The sodium interstitial in Ga3Si5As3 (C2/m) was studied in an ML model of the study of a defect (r2SCAN+rVV10, against HSE06's band edges) (remark: further charges may be stable), where its defect formation energy at mid-gap under the most favorable growth conditions equals 1.21 eV.
Iron on the selenium site in Fe4BeSe5 (I-4) (in the growth limit that most favours this defect) was studied in ML-r2SCAN+rVV10 with HSE06 band edges (remark: further charges may be stable), where its E_form (EF at midgap) equals 2.90 eV.
Zr on Fe's site in Fe2Zr4O11 (C2/c) (in the growth that favours it most) was studied in ML-r2SCAN with HSE06 band edges (remark: further charges may be stable), where its E_form (EF at midgap) equals -0.06 eV.
Gallium on the silver site in AgGaTeS (Cc) (in the growth limit that most favours this defect) was studied in ML-r2SCAN+rVV10 with HSE06 band edges (remark: further charges may be stable), where its E_form (EF at midgap) equals 1.32 eV.
Within ML-r2SCAN+rVV10 with HSE06 band edges, the arsenic interstitial in C14H12N2O4 (P-1) (in the growth limit that most favours this defect) (remark: further charges may be stable) is found to have an E_form (EF at midgap) of 3.22 eV.
Within ML-r2SCAN with HSE06 band edges, a substitutional nickel impurity at the indium site in ordered In0.125Ga0.875As (F-43m) (in the growth limit that most favours this defect) (remark: further charges may be stable) is found to have an E_form (EF at midgap) of 1.14 eV.
Gold on the arsenic site in CsAu2AsS4 (I222) (in the growth limit that most favours this defect) was studied in ML-r2SCAN with HSE06 band edges (remark: further charges may be stable), where its E_form (EF at midgap) equals 1.45 eV.
Within ML-r2SCAN+rVV10 with HSE06 band edges, a missing selenium atom in ordered MgTe0.25Se0.75 (P-43m) (in the growth limit that most favours this defect) (remark: further charges may be stable) is found to have an E_form (EF at midgap) of 1.58 eV.
The lithium interstitial in GeAs2Se4 (R-3m) was studied in an ML model of the study of a defect (r2SCAN+rVV10, against HSE06's band edges) (remark: further charges may be stable), where its defect formation energy at mid-gap under the most favorable growth conditions equals 0.77 eV.
Al on Zn's site in Mg2ZnTe3 (Cmc21) (in the growth that favours it most) was studied in ML-r2SCAN with HSE06 band edges (remark: further charges may be stable), where its E_form (EF at midgap) equals 0.09 eV.
Al on Zr's site in Bi2ZnZrO6 (R3) (in the growth that favours it most) was studied in ML-r2SCAN with HSE06 band edges (remark: further charges may be stable), where its E_form (EF at midgap) equals -0.02 eV.
As on Se's site in HgSe (P3221) (in the growth that favours it most) was studied in ML-r2SCAN+rVV10 with HSE06 band edges (remark: further charges may be stable), where its E_form (EF at midgap) equals 0.57 eV.
Cl on S's site in MgBeS2 (I-42d) (in the growth that favours it most) was studied in ML-r2SCAN with HSE06 band edges (remark: further charges may be stable), where its E_form (EF at midgap) equals 0.18 eV.
Within an ML model of the study of a defect (r2SCAN, against HSE06's band edges), the indium interstitial in Ca4MgO5 (C2/m) (remark: further charges may be stable) is found to have a defect formation energy at mid-gap under the most favorable growth conditions of 5.39 eV.
Within an ML model of the study of a defect (r2SCAN, against HSE06's band edges, with one trapped carrier's self-interaction removed), a substitutional platinum impurity at the niobium site in Li2TaNbO6 (R3) (remark: further charges may be stable) is found to have a defect formation energy at mid-gap under the most favorable growth conditions of 0.39 eV.
S vacancy in CaZnGa2Fe2S8 (P21/c) (in the growth that favours it most) was studied in ML-r2SCAN with HSE06 band edges (remark: further charges may be stable), where its E_form (EF at midgap) equals 1.81 eV.
A substitutional magnesium impurity at the oxygen site in ordered Ga0.5Al1.5O3 (R-3) (in the growth limit that most favours this defect) was studied in ML-r2SCAN with HSE06 band edges (remark: further charges may be stable), where its E_form (EF at midgap) equals 5.27 eV.
Pm on Ag's site in AgGa3As2Se2 (P-4m2) (in the growth that favours it most) was studied in ML-r2SCAN with HSE06 band edges (remark: further charges may be stable), where its E_form (EF at midgap) equals 1.83 eV.
Within ML-r2SCAN with HSE06 band edges, a substitutional zinc impurity at the magnesium site in MgAu2F8 (P21/c) (in the growth limit that most favours this defect) (remark: further charges may be stable) is found to have an E_form (EF at midgap) of -0.08 eV.
Within ML-r2SCAN with HSE06 band edges, tellurium on the gallium site in gallium(III) telluride (Ga2Te3) (Cc) (in the growth limit that most favours this defect) (remark: further charges may be stable) is found to have an E_form (EF at midgap) of 1.17 eV.
Within ML-r2SCAN with HSE06 band edges, a substitutional lithium impurity at the iridium site in SnIrSe (P21/c) (in the growth limit that most favours this defect) (remark: further charges may be stable) is found to have an E_form (EF at midgap) of 1.67 eV.
A boron self-interstitial in Be2TaBO6 (Ibam) (in the growth limit that most favours this defect) was studied in ML-r2SCAN with HSE06 band edges (remark: further charges may be stable), where its E_form (EF at midgap) equals 0.60 eV.
Within ML-r2SCAN with HSE06 band edges, a substitutional hydrogen impurity at the oxygen site in double perovskite Sr2ZnMoO6 (I4/m) (in the growth limit that most favours this defect) (remark: further charges may be stable) is found to have an E_form (EF at midgap) of -0.20 eV.
Within ML-r2SCAN+rVV10 with HSE06 band edges, a substitutional iodine impurity at the tellurium site in Cu2ZnSiTe4 (I-42m) (in the growth limit that most favours this defect) (remark: further charges may be stable) is found to have an E_form (EF at midgap) of 1.50 eV.